Surrogate-model predictions

| Compound | Theory | Remark | Ideal work of separation [J m-2] |
|---|---|---|---|
| orthorhombic NiSi(011)/tetragonal CaCrO4(110) interface | ML-predicted r²SCAN+rVV10 | this method failed a lab check: work of separation | 1.7 |
| Zr(0001)/HfSi2(111) | ML-predicted r²SCAN+rVV10 | this method has passed no lab check, and failed one on pairs that react | 3.77 |
| tetragonal PtS(101)/rhombohedral AlF3(01-12) interface | ML-predicted r²SCAN+rVV10 | - | 0.39 |
| hexagonal AuSn(10-10)/hexagonal LaCu2(10-11) interface | ML-predicted r²SCAN+rVV10 | - | 2.3 |
| orthorhombic OsP2(010)/cubic NaBr(100) interface | ML-predicted r²SCAN+rVV10 | - | 0.27 |
| hexagonal HfB2(11-20)/tetragonal Ba2OTe(001) interface | ML-predicted r²SCAN+rVV10 | this method failed a lab check: work of separation | 0.99 |
| orthorhombic CuTe(001)/tetragonal Ba2ZrO4(001) interface | ML-predicted r²SCAN+rVV10 | this method failed a lab check: work of separation | 0.39 |
| Pbam PbZrO3(100) on Cmcm AgCuS(010) | ML-predicted r²SCAN+rVV10 | - | 0.5 |
| hexagonal Re(10-10)/tetragonal AgGaSe2(101) interface | ML-predicted r²SCAN+rVV10 | this method failed a lab check: work of separation | 2.26 |
| cubic ScAl3(100)/tetragonal InGaAs2(100) [zincblende (110)] interface | ML-predicted r²SCAN+rVV10 | this method failed a lab check: work of separation | 1.36 |
| tetragonal MnIr(110)/tetragonal HgCdTe2(100) [zincblende (110)] interface | ML-predicted r²SCAN+rVV10 | this method failed a lab check: work of separation | 1.91 |
| cubic ThTe(110)/tetragonal IrO2(100) interface | ML-predicted r²SCAN+rVV10 | - | 4.37 |
| Pm-3m LaPd3(111) on Fm-3m PbS(100) | ML-predicted r²SCAN+rVV10 | this method failed a lab check: work of separation | 1.42 |
| cubic NbRh3(100)/orthorhombic CoAsS(010) interface | ML-predicted r²SCAN+rVV10 | this method failed a lab check: work of separation | 3.2 |
| tetragonal TiAl3(001)/orthorhombic BaTiO3(100) interface | ML-predicted r²SCAN+rVV10 | this method failed a lab check: work of separation | 2 |
| hexagonal VP(10-10)/hexagonal Mg(10-10) interface | ML-predicted r²SCAN+rVV10 | - | 1.67 |